crystal & space group & system & method & defect formation energy [eV] \\
\hline
Ag$_9$Ca$_2$Mg$_3$ & C222 & neutral missing Ag atom, in the silver-rich limit & ML-r2SCAN & 0.67 \\